Machine-learning estimates for possibly hypothetical materials (not first-principles results):

Within ML-DFT-HSE06, V2Ni2Ga2Si7 in Imm2 is found to have a predicted bandgap energy of 0.0 eV.